crystal & space group & functional & imaginary part of the interband dielectric function at 3 eV \\
\hline
DyGaB2 & Pnma & ML-r²SCAN & 15 \\